Please note that all values here are machine-learned estimates of the indicated method's results, not actual calculations or measurements. Some random noise has been added.

Modelling Bi(0001) in contact with β-gallia-type Ga2O3(100) across an interface containing 13.3 atoms/nm² of Ti (remark: this method failed a lab check: a work of adhesion's change between two substrates) with estimated r2SCAN+rVV10, one finds that the work of adhesion (energy per area to part the interface into relaxed surfaces, leaving the impurity where the energy is lower) is 1.01 J/m2.
In estimated r2SCAN, the interfacial work of separation associated with the Ni(111)/Ta-ended TaN(0001) (tungsten carbide structure) stack with 1.2e15 atoms/cm² of F between the layers (remark: not checked against measurements) is about 0.2 J/m².
Method: estimated r2SCAN; property: relaxed separation work (lower of the values for leaving the impurity on the film or on the substrate); structure: the Ag(111)/Sr2TiO4(001) (K2NiF4 structure) interface after the addition of 1 ML of S (remark: not checked against measurements); value: 0.5 J/m².
System: In(101) deposited over Cl at 4.6 atoms per nm² on Al-ended 211 MAX-type V2AlC(0001) (remark: this method has passed no lab check, and failed one on pairs that react); functional: estimated r2SCAN+rVV10; relaxed film-substrate work of separation: 1.1 J/m².
Turning to GeO2(110) (rutile structure) coated with Cr(110), with a sheet density of 1.4e15 F atoms per cm² at the boundary (remark: this method failed a lab check: a work of adhesion's change between two substrates), the estimated r2SCAN+rVV10 relaxed work of adhesion amounts to about 0.30 J/m².
With estimated r2SCAN, the film-substrate work of separation (including relaxation, with the impurity remaining on the surface where it is more stable) for the interface between Ni(111) and ZrO2(001) (baddeleyite structure) containing 3/4 ML of F (remark: not checked against measurements) is 1.3 J/m2.
With the estimated r2SCAN+rVV10 functional, the separation energy per unit area (after relaxation, impurity kept on the side that minimizes the energy) for Sr-ended orthorhombic perovskite-type SrHfO3(101) covered first with a sheet density of 9.0e14 B atoms per cm² and then with Rh(111) (remark: this method failed a lab check: a work of adhesion's change between two substrates) works out to 2.5 J/m².
Estimated separation energy per unit area (after relaxation, impurity kept on the side that minimizes the energy) for the NiAl(110)/N-ended tungsten carbide-type TaN(10-12) junction incorporating F at a coverage of 0.33 ML (remark: not checked against measurements) (estimated r2SCAN): 0.4 J/m2.
Our estimated r2SCAN estimate of the separation energy per unit area (after relaxation, impurity kept on the side that minimizes the energy) for the interface between Cr(110) and α-MoB-type WB(112) containing F at 0.33 monolayer coverage (remark: not checked against measurements) is 1.88 J/m2.
Entry for the Cu(111)/Fe2P-type Pd2Si(0001) junction incorporating 9.7 B atoms per square nanometre (remark: this method has passed no lab check, and failed one on pairs that react): estimated r2SCAN+rVV10 work of adhesion (energy per area to part the interface into relaxed surfaces, leaving the impurity where the energy is lower) = 3.3 J/m².
Our estimated r2SCAN+rVV10 estimate of the work of adhesion (energy per area to part the interface into relaxed surfaces, leaving the impurity where the energy is lower) for the TiN(001)/SiO2(001) (α-cristobalite structure) interface after the addition of O at a dose of 6.3e14 cm^-2 (remark: this method failed a lab check: a work of adhesion's change between two substrates) is 1.9 J/m2.
